Machine-learning estimates, not calculations

crystal; theory; work of separation [J/m²]
Fddd TiGe2(111) on P4/nmm ZrSiS(001); ML-estimated r2SCAN+rVV10; 0.49
Immm K2PtS2(011) on R-3 CaSnO3(01-12); ML-estimated r2SCAN+rVV10; 0.59